Estimates, from a fitted model

# ML-estimated fundamental band gap [eV]; ML-estimated compression modulus [GPa]; ML-estimated coefficient of thermal conductivity [W/m·K]; ML-estimated Debye temperature θ_D [K]
Cs<sub>3</sub>P<sub>0.96</sub>As<sub>0.04</sub>W<sub>3</sub>O<sub>13</sub> is 3.35 58 1.13 260
Ge<sub>2</sub>Pd<sub>3</sub>S<sub>8</sub> is 2.06 21 5.9 200
DyNaSSe<sub>3</sub>Ti is 1.07 40 0.82 210
Rb<sub>0.75</sub>Cs<sub>2.25</sub>ZnCl<sub>5</sub> is 6.34 13 0.52 150
Y<sub>3</sub>ClO<sub>4</sub> is 5.81 110 5.8 410
ZnGdRbTe<sub>3</sub> [Cmcm] is 2.05 22 0.87 150
TlH<sub>4</sub>PCl<sub>4</sub> is 4.54 9 0.61 140
Cr<sub>4</sub>Pr<sub>3</sub>O<sub>16</sub>F is 2.45 75 1.94 350
Li<sub>2</sub>Co<sub>0.2</sub>Ir<sub>0.8</sub>O<sub>3</sub> is 0.40 100 3.48 410
AuBr6Er is 1.83 14 0.61 120
SrSe<sub>0.3</sub>S<sub>0.7</sub> is 3.98 52 5.7 300
DySI is 3.47 25 1.75 170
KAs5Se8 is 1.60 20 0.87 170
FeCs<sub>9</sub>Sb<sub>4</sub>ClO<sub>13</sub> is 2.55 31 0.77 180
CoAs<sub>2</sub>F<sub>8</sub> is 4.16 20 1.18 250
Nb<sub>4</sub>Mn<sub>3</sub>Ba<sub>3</sub>O<sub>19</sub> is 2.13 100 1.84 390